Neural-network predictions for real and hypothetical materials (not calculations).

Within ML-r2SCAN, Cu1 Sc1 Zr2 (P4mm, No. 99) is found to have a bulk modulus B_0 of 90 GPa.